A fitted model's guesses (not calculations)

ML-r²SCAN+rVV10 run on Ce₂PS₂Se₃ (space group Cmcm, #63) finished: bulk elastic modulus = 46.7 GPa
ML-PBEsol run on calcium boride (space group Pm3̄m, #221) finished: bulk elastic modulus = 153 GPa
ML-r2SCAN run on Ni₅O₁₈Rh₆ (space group Im3̄, #204) finished: bulk elastic modulus = 212 GPa
ML-r2SCAN run on O₄SeTe (space group P4₂/m, #84) finished: bulk elastic modulus = 30.3 GPa
ML-r2SCAN run on CGe₅Sb₃ (space group P6₃/mcm, #193) finished: bulk elastic modulus = 42.0 GPa
ML-r2SCAN run on La5IrGe2 (space group P-3m1) finished: bulk elastic modulus = 48.9 GPa
ML-r2SCAN run on Ag₆Au₃BaCuPd₇ (space group Pmmm, #47) finished: bulk elastic modulus = 120 GPa
ML-r²SCAN+rVV10 run on C₁₆H₈Br₂F₄N₂ (space group P1̄, #2) finished: bulk elastic modulus = 12.4 GPa
ML-r²SCAN+rVV10 run on La₂NdS (space group R3̄m, #166) finished: bulk elastic modulus = 41.3 GPa
ML-r²SCAN+rVV10 run on PbSc₂Se₄ (space group R3̄m, #166) finished: bulk elastic modulus = 39.8 GPa
ML-r2SCAN run on ordered Ge₀.₀₆₂₅Si₀.₉₃₇₅ (space group P1̄, #2) finished: bulk elastic modulus = 95 GPa
ML-r2SCAN run on Y4CuSn12 (space group Im-3m) finished: bulk elastic modulus = 64 GPa
ML-r2SCAN run on FLi₃O (space group R3̄c, #167) finished: bulk elastic modulus = 72 GPa
ML-r²SCAN+rVV10 run on F₄N₂Ta₈ (space group P2₁2₁2₁, #19) finished: bulk elastic modulus = 158 GPa
ML-r²SCAN+rVV10 run on NaSb(SeH)₃·3H₂O (space group P1̄, #2) finished: bulk elastic modulus = 17.4 GPa
ML-r2SCAN run on Pt₂Si₂U (space group C2/m, #12) finished: bulk elastic modulus = 158 GPa